# Values estimated by a neural network

## Na2CdGe2S6(101) surface [Cc], from the bulk band edges
ML-HSE06 results
VBM depth below vacuum: 6.61 eV

## MnC4N6 (manganese dicyanamide) [P42/mnm], (001) surface, from the bulk band edges
ML-r2SCAN+rVV10 results
VBM depth below vacuum: 6.50 eV

## Cu2AuPSe4 [I-42m], (102) surface, from the bulk band edges
ML-r2SCAN+rVV10 results
VBM depth below vacuum: 5.24 eV

## Ba7Zr(GaO3)6(11-20) surface [R-3], from the bulk band edges
ML-HSE06 results
VBM depth below vacuum: 4.78 eV

## CsUO2(PdO3)Cl(011) surface [P21/c], from the bulk band edges
ML-r2SCAN results
VBM depth below vacuum: 6.45 eV

## Rb3InSe3(201) surface [P213], from the bulk band edges
ML-HSE06 results
VBM depth below vacuum: 4.58 eV

## CsTa3O6(SeO3)2 [P-3m1], (10-12) surface, from the bulk band edges
ML-HSE06 results
VBM depth below vacuum: 8.60 eV

## VMoF8(11-1) surface [C2/m], from the bulk band edges
ML-HSE06 results
VBM depth below vacuum: 9.09 eV

## CdZnSi2As4(201) surface [I-42m], from the bulk band edges
ML-r2SCAN results
VBM depth below vacuum: 4.94 eV

## Ca2MoO4 [Pbca], (100) surface, from the bulk band edges
ML-r2SCAN+U results
VBM depth below vacuum: 4.13 eV

## RbRh(SO4)2(100) surface [C2/m], from the bulk band edges
ML-r2SCAN results
VBM depth below vacuum: 7.30 eV

## MnGe2O6 [Pbcn], (100) surface, from the bulk band edges
ML-r2SCAN results
VBM depth below vacuum: 8.48 eV